# Learned estimates of DFT results for materials that may not exist

ML-r2SCAN meta-GGA run on monoclinic Ga(SeO4)F [C2/c, monoclinic] finished: estimated dE_g^dir/d ln V = -5.57 eV
ML-r2SCAN meta-GGA run on rhombohedral Ti3In4SiO14 [R3m, rhombohedral] finished: estimated dE_g^dir/d ln V = -4.17 eV
ML-r2SCAN meta-GGA run on monoclinic CaBi2O4 [C2/c, monoclinic] finished: estimated dE_g^dir/d ln V = 2.21 eV
ML-r2SCAN+U run on monoclinic CsVIrSO7 [C2/c, monoclinic] finished: estimated dE_g^dir/d ln V = -0.40 eV